Estimates for ideal, clean interfaces

estimated r²SCAN+rVV10 run on cubic YPd3 (111) deposited on tetragonal Sn (100) finished: work of interfacial separation = 2.3 J/m2
estimated r²SCAN+rVV10 run on hexagonal PtSn (10-10) deposited on CaFe2O4-type SrY2O4 (001) (remark: this method failed a lab check: work of separation) finished: work of interfacial separation = 1 J/m2
estimated r²SCAN+rVV10 run on hexagonal LaZn5 (0001) deposited on cubic YIr2 (111) finished: work of interfacial separation = 3.8 J/m2
estimated r²SCAN+rVV10 run on orthorhombic CaAg (001) deposited on rhombohedral Bi2Te2Se (0001) (remark: this method failed a lab check: work of separation) finished: work of interfacial separation = 1.3 J/m2
estimated r²SCAN+rVV10 run on R-3m Sb(0001) on Im-3m Na(111) finished: work of interfacial separation = 0.8 J/m2
estimated r²SCAN+rVV10 run on Co(0001) on B-ended TiB2(0001) (aluminium diboride structure) (remark: this method has passed no lab check, and failed one on pairs that react) finished: work of separation (WoS) = 5.2 J/m2
estimated r²SCAN+rVV10 run on hexagonal AlB2 (0001) deposited on cuprite Cu2O (111) (remark: this method failed a lab check: work of separation) finished: work of interfacial separation = 2.7 J/m2
estimated r²SCAN+rVV10 run on body-centered tetragonal In (110) deposited on tetragonal TiAl (001) finished: work of interfacial separation = 3 J/m2
estimated r²SCAN+rVV10 run on Pm-3m NdZn(110) on I4/mcm Ta5Si3(110) finished: work of interfacial separation = 3.2 J/m2
estimated r²SCAN+rVV10 run on orthorhombic W2C (101) deposited on rhombohedral RbTmS2 (0001) (remark: this method failed a lab check: work of separation) finished: work of interfacial separation = 0.5 J/m2
estimated r²SCAN+rVV10 run on tetragonal CdSnAs2 (110) deposited on tetragonal GeO2 (100) finished: work of interfacial separation = 0.5 J/m2
estimated r²SCAN+rVV10 run on fcc Pb (111) deposited on 1T-PtTe2 (0001) finished: work of interfacial separation = 0.7 J/m2
estimated r²SCAN+rVV10 run on cubic InP (100) deposited on monoclinic NdSe2 (100) finished: work of interfacial separation = 0.9 J/m2
estimated r²SCAN+rVV10 run on CoAl (110)/PbF2 (110) interface (remark: this method failed a lab check: a work of adhesion's change between two substrates) finished: work of separation (WoS) = 0.9 J/m2
estimated r²SCAN+rVV10 run on fcc Pt (111) deposited on orthorhombic LaRh (010) finished: work of interfacial separation = 3.4 J/m2
estimated r²SCAN+rVV10 run on rhombohedral BaSnF6 (01-12) deposited on trigonal GeO2 (10-11) finished: work of interfacial separation = 1.1 J/m2